# Approximate values from a learned model for materials that may not exist (not simulated directly)

When ordered K0.25Rb0.25Na0.5Br (C2/c) is calculated with ML-r²SCAN+rVV10, the hole effective mass is 3.5 m0.
When Mg in an interstitial position (Mg_i) in RaCu2O2 (I41/amd) (in the growth that favours it most) is calculated with ML-r²SCAN with HSE06 band edges (remark: further charges may be stable), the ΔHf (EF = E_VBM + Eg/2) is 3.30 eV.